Learned estimates of DFT results for possibly hypothetical materials (not calculations).

Compound, Method, Remark, Work of separation [J/m²]
Mo(110) on Ni2B(112) (CuAl2 structure), ML-r2SCAN+rVV10, this method failed a lab check, 4.84
interface between Cu3Au(111) and WB(112), ML-r2SCAN+rVV10, this method failed a lab check, 3.17
interface between Ce(111) and CaTiO3(001), ML-r2SCAN+rVV10, this method failed a lab check, 1.95
Ag(001) on WO2(111) (tugarinovite structure), ML-r2SCAN+rVV10, this method failed a lab check, 1.22